Surrogate-model predictions

1. anatase TiO2, diffusing Ge interstitials [0]: surrogate r2SCAN migration barrier 1.01 eV
2. silicon, Sc on Si's site next to Se on Si's site: estimated HSE06 energy released by the reaction Sc_Si(-1) + Se_Si(+1) → Sc_Si–Se_Si(0) 1.38 eV